AgInS2(110) grown on Ca3WO6(10-1) was studied in ML-r²SCAN+rVV10 (remark: this method failed a lab check), where its work per unit area to separate the interface into two free surfaces equals 1.22 J/m².
Within ML-r²SCAN+rVV10, Sr4P2O(001) grown on ZrN(100) (remark: this method failed a lab check) is found to have a work per unit area to separate the interface into two free surfaces of 0.90 J/m².
Hf(0001) grown on AlGaN2(110) [wurtzite (10-10)], coincidence cell 2 was studied in ML-r²SCAN+rVV10 (remark: this method failed a lab check), where its work per unit area to separate the interface into two free surfaces equals 3.53 J/m².
NiGe(011) grown on tetragonal MoO2(001) was studied in ML-r²SCAN+rVV10 (remark: this method failed a lab check), where its work per unit area to separate the interface into two free surfaces equals 1.63 J/m².
Within ML-r²SCAN+rVV10, Pm-3m NbIr3(111) on Pm-3m Ca3PN(110) (remark: this method failed a lab check) is found to have a work per unit area to separate the interface into two free surfaces of 1.49 J/m².
Within ML-r²SCAN+rVV10, Fm-3m NdTe(100) on I4/m Hf5Te4(110) (remark: this method failed a lab check) is found to have a work per unit area to separate the interface into two free surfaces of 0.91 J/m².
MgO(100) grown on BeS(110) was studied in ML-r²SCAN+rVV10 (remark: this method failed a lab check), where its work per unit area to separate the interface into two free surfaces equals 0.30 J/m².
Within ML-r²SCAN+rVV10, Sn(100) grown on Au(111) (remark: this method failed a lab check) is found to have a work per unit area to separate the interface into two free surfaces of 1.63 J/m².
MnGa(001) grown on SnO2(100) was studied in ML-r²SCAN+rVV10 (remark: this method failed a lab check), where its work per unit area to separate the interface into two free surfaces equals 2.73 J/m².
Au(111) grown on AcH2(111) was studied in ML-r²SCAN+rVV10 (remark: this method failed a lab check), where its work per unit area to separate the interface into two free surfaces equals 2.25 J/m².
RbF(100) grown on K3Bi(10-10) was studied in ML-r²SCAN+rVV10 (remark: this method failed a lab check), where its work per unit area to separate the interface into two free surfaces equals 0.25 J/m².
Within ML-r²SCAN+rVV10, GaS(0001) grown on Pd3C2S8(0001) [P-3m1] (remark: this method failed a lab check) is found to have a work per unit area to separate the interface into two free surfaces of 0.18 J/m².
Within ML-r²SCAN+rVV10, Ag2BaSnSe4(001) grown on TaON(11-1) (remark: this method failed a lab check) is found to have a work per unit area to separate the interface into two free surfaces of 0.63 J/m².
Within ML-r²SCAN+rVV10, Ta4AlC3(0001) grown on rhombohedral Al2O3(0001) (remark: this method failed a lab check) is found to have a work per unit area to separate the interface into two free surfaces of 1.60 J/m².
BeSiN2(010) grown on cubic ZnS(110) was studied in ML-r²SCAN+rVV10 (remark: this method failed a lab check), where its work per unit area to separate the interface into two free surfaces equals 0.86 J/m².
BaZnF4(010) grown on In4Sn3O12(001) was studied in ML-r²SCAN+rVV10 (remark: this method failed a lab check), where its work per unit area to separate the interface into two free surfaces equals 0.82 J/m².